Machine-learning estimates, not calculations

ML-predicted r²SCAN+rVV10 run on K2SiF6(111)/MgI2(0001) junction finished: work of separation = 0.16 J/m²